tetragonal CaTe2O5 (space group P4_2/nbc) by ML-r²SCAN -> second-order elastic constant C11 58 GPa
FeBSeC (space group Pmc21) by ML-r²SCAN -> second-order elastic constant C11 241 GPa
InFeCoPt (space group Pmmm) by ML-r²SCAN -> second-order elastic constant C11 213 GPa
Ti2Au6Sb (space group P-3m1) by ML-r²SCAN -> second-order elastic constant C11 179 GPa
orthorhombic SrCu5Ge7 (space group Imm2) by ML-r²SCAN -> second-order elastic constant C11 139 GPa
tetragonal Y4ORu3 (space group I-4) by ML-r²SCAN -> second-order elastic constant C11 170 GPa
monoclinic K4Pd(PO4)2 (space group C2/m) by ML-r²SCAN -> second-order elastic constant C11 71 GPa
monoclinic K2BaSO (space group P2_1/c) by ML-r²SCAN -> second-order elastic constant C11 50 GPa
tetragonal La5Po5O13 (space group P4/m) by ML-r²SCAN -> second-order elastic constant C11 124 GPa
tetragonal La2RhIr3Si4 (space group P-4m2) by ML-r²SCAN -> second-order elastic constant C11 267 GPa
tetragonal AgInGeSe4 (space group I-4) by ML-r²SCAN+rVV10 and r²SCAN -> second-order elastic constant C11 49 GPa
monoclinic K2PuF6 (space group Cm) by ML-r²SCAN -> second-order elastic constant C11 67 GPa
Ba10Zr2Se11S3 (space group R3m) by ML-r²SCAN+rVV10 -> second-order elastic constant C11 72 GPa
CaAl12Cu4F3 (space group P3) by ML-r²SCAN -> second-order elastic constant C11 157 GPa
hexagonal Cr2AuC (space group P6_3/mmc) by ML-r²SCAN -> second-order elastic constant C11 283 GPa
tetragonal Mg5Cu5Au7 (space group P4mm) by ML-r²SCAN -> second-order elastic constant C11 130 GPa
monoclinic PtTeS4 (space group P2_1/c) by ML-r²SCAN -> second-order elastic constant C11 54 GPa
Bi6UO12 (space group R-3) by ML-r²SCAN -> second-order elastic constant C11 93 GPa
triclinic Sc3NbCu8 (space group P1) by ML-r²SCAN -> second-order elastic constant C11 197 GPa
Er3Mn3Ag8 (space group C2/m) by ML-r²SCAN -> second-order elastic constant C11 127 GPa
tetragonal Sr2Pt4Ga3Sb (space group P-4m2) by ML-r²SCAN -> second-order elastic constant C11 140 GPa
tetragonal Sr4IrPd (space group P4/mmm) by ML-r²SCAN -> second-order elastic constant C11 56 GPa
hexagonal TiPdBi2 (space group P-62c) by ML-r²SCAN -> second-order elastic constant C11 118 GPa
GeGa(PO4)2 (space group P21/m) by ML-r²SCAN+U -> second-order elastic constant C11 114 GPa
Ca2Bi2O5 (space group P21/c) by ML-r²SCAN -> second-order elastic constant C11 102 GPa
Ti3Mn3In2Sn (space group C2/m) by ML-r²SCAN -> second-order elastic constant C11 150 GPa
monoclinic BaTiGa2Bi2O9 (space group Cm) by ML-r²SCAN+U -> second-order elastic constant C11 184 GPa
orthorhombic GeAsRhC3 (space group Cmcm) by ML-r²SCAN -> second-order elastic constant C11 235 GPa
orthorhombic ScHfSe3 (space group Cmcm) by ML-r²SCAN+rVV10 -> second-order elastic constant C11 155 GPa
DyZn (space group P21/c) by ML-r²SCAN -> second-order elastic constant C11 101 GPa
orthorhombic CaLaNiPt (space group Amm2) by ML-r²SCAN -> second-order elastic constant C11 96 GPa
tetragonal HgZnI4 (space group I-4) by ML-r²SCAN -> second-order elastic constant C11 15 GPa